- Sc2GeTe (Cmcm): ML-r2SCAN+rVV10 elastic shear modulus 44.2 GPa
- ordered Zn4Si0.25Ge0.75N4 (P2/m): ML-r2SCAN meta-GGA predicted band gap 0.64 eV
- amorphous In24Te64Se12: ML-r2SCAN with HSE06's shift (remark: a learned potential made the glass; this method failed a lab check) predicted band gap energy by the Tauc method 0.78 eV
- Ag3TaSe3Te (R3m): ML-r2SCAN+rVV10 (remark: without LO-TO splitting) maximum zone-center phonon frequency (no LO-TO splitting) 259 cm^-1
- WGe2 on In2AsP(001): ML-r2SCAN with HSE06 band edges (remark: this method failed a lab check) n-type Schottky barrier height -0.03 eV
- CsUPuO6 (Imma): ML-r2SCAN+U predicted band gap 1.17 eV
- Sn(100) on ScPO4(100) (zircon structure): ML-r2SCAN+rVV10 with HSE06 band edges n-type Schottky barrier height 2.01 eV
- Ba5Bi2O8 (Cmcm), (001) slab: ML-r2SCAN+rVV10 surface energy 0.51 J/m^2
- amorphous Zr67Hf33 oxynitride with 15% N: ML-r2SCAN with HSE06's shift (remark: a learned potential made the glass; this method failed a lab check) predicted band gap energy by the Tauc method 3.85 eV
- Be2AlSbTe2 (Pmmm), calculated at 300 K: ML-r2SCAN+rVV10 lattice contribution to thermal conductivity in the isotopically pure limit 32 W/m-K
- MgO(100)/ZrS3(001) stack: ML-r2SCAN+rVV10 with HSE06 band edges valence band offset (MgO relative to ZrS3) 0.29 eV
- In0.1875Al0.0625Ga0.75As/InP, pseudomorphic on In0.375Al0.625As(001): ML-HSE06 + SOC (remark: this method failed a lab check) valence band offset (In0.1875Al0.0625Ga0.75As relative to InP) 0.44 eV
- SrCaCdGe9P16 (I-42m), (102) slab: ML-r2SCAN meta-GGA ionization potential (IP) 4.81 eV
- melt-quenched amorphous Si0.58Ta0.33Mg0.09O2.08: ML-r2SCAN with HSE06's shift (remark: a learned potential made the glass; this method failed a lab check) predicted band gap energy by the Tauc method 5.15 eV
- Sc2ZrS5 (Pnma): ML-HSE06 hybrid DFT predicted band gap 1.86 eV
- KNbO3/Na0.5K0.5SbO3, pseudomorphic on K0.5Na0.5Ta0.25Nb0.75O3(001): an ML model of a dielectric-dependent hybrid + SOC (remark: this method failed a lab check) conduction band offset (K0.5Na0.5SbO3 relative to KNbO3) -1.27 eV